ML-HSE06 hybrid DFT predicts that monoclinic Cu4O9As2 (P21/c, #14) has an electronic permittivity of 3.7.
ML-r2SCAN+D4 predicts that trigonal AgSb4Te7 (P-3m1, #164) has a predicted band gap of 0.0 eV.
ML-DFT (PBEsol) gives orthorhombic WVKO6 (Pnma, #62) a formation energy of -2.3 eV/atom.
ML-r2SCAN+rVV10 gives Nb3Te (110) [Pm-3n]/CaAgAs (10-10) [P-62m] (remark: this method failed a lab check) a work of separation of 3.1 J/m².
ML-r2SCAN meta-GGA gives a pair of F_O and O_F antisite defects in rhombohedral InOF (R-3m, #166) (charge: 0) an energy to exchange two nearby atoms of 0.7 eV.
ML-r2SCAN+rVV10 predicts that monoclinic Hg3H2As2O8 (11-1) (C2/c, #15) has a surface energy of 0.4 J/m2.
ML-r2SCAN+rVV10 with HSE06 band edges predicts that the SrMg2As2 (0001) [P-3m1]/CaF2 (110) [Fm-3m] heterojunction, lattice match 2 has a valence offset (film less substrate) of 6.4 eV.
ML-r2SCAN meta-GGA predicts that Au and Hf on each other's sites in HfAuSn (I4/mmm) (charge: 0) has an energy to exchange two nearby atoms of 2.0 eV.
ML-r2SCAN with HSE06 band edges predicts that TiNi on Si(001), with segregated Bi (remark: this method failed a lab check) has an electron barrier of 0.3 eV.
ML-r2SCAN meta-GGA predicts that Cd2SiGeC2S2 (P-1) (temperature: 300) has a mean lattice thermal conductivity with one isotope of each element at 300 K by the Boltzmann equation in r2SCAN of 11 W/(m K).
ML-r2SCAN with HSE06's shift gives amorphous Y83Si10Zr7 oxide (remark: a learned potential made the glass; this method failed a lab check) a predicted Tauc gap of 5.4 eV.
ML-r2SCAN meta-GGA predicts that Ru2P on GaAs(110) has an interface energy of 0.9 J/m².
ML-r2SCAN on a learned potential's paths predicts that ruthenium vacancy hopping in tetragonal PdRuGe (P4/nmm, #129) (path: the easiest) has a migration barrier of 2.1 eV.
ML-r2SCAN meta-GGA predicts that orthorhombic GaCdRbF6 (Imma, #74) has a bulk modulus of 55 GPa.
ML-r2SCAN+U gives Cd2MnNpO6 (Pnma) a formation energy of -2.2 eV/atom.
ML-r2SCAN meta-GGA predicts that triclinic ErDySi4S11 (P-1, #2) has a hole mass of 3 m_e.
an ML model of a learned potential predicts that amorphous Si82Ti15Al3 oxide has a density of 2.3 g/cm³.
ML-r2SCAN+rVV10 predicts that non-crystalline Ta2O5–HfO2–BaO (37.9 mol% Ta2O5, 35.9 mol% HfO2, 26.2 mol% BaO) (remark: a learned potential made the glass) has a density of 7.7 g/cm³.
ML-HSE06 hybrid DFT predicts that hexagonal SrRb6Se4 (P63mc, #186) has a predicted band gap of 2.6 eV.
ML-r2SCAN+U predicts that monoclinic BaCo3H2As3O12 (C2/c, #15) has a bulk modulus of 82 GPa.
ML-r2SCAN meta-GGA gives tetragonal Pt2LaB2N (112) (I4/mmm, #139) a work function of 3.7 eV.
ML-HSE06 hybrid DFT gives CuGaIBr3 (P1) a predicted band gap of 3.3 eV.
ML-r2SCAN+rVV10 gives non-crystalline La2O3–ZrO2 (36.1 mol% La2O3, 63.9 mol% ZrO2) (remark: a learned potential made the glass) a formation energy of -3.7 eV/atom.
ML-r2SCAN+rVV10 gives I4/mmm In(101) on Amm2 BaTiO3(010) (remark: this method failed a lab check) a work of separation of 0.7 J/m².